Estimates, from a fitted model

Columns: ML-estimated elastic stiffness constant C12 [gigapascals]; ML-estimated polycrystalline shear modulus [GPa]
Os₀.₉₆Au₀.₀₄ (P6₃/mmc, no. 194) 234, 247
K₆O₉Tl₄ 42.3, 21.9
Ir0.8Co0.2Te1.9 65, 42.9
La0.98Dy0.02H3O3 46.6, 24.0
O₅SnSr₃ 61, 55
ClCo₃Na₁₆O₁₅ 34.4, 21.0
Pd₀.₇Co₀.₃ 128, 64
Ir₂Mn₃Si 131, 98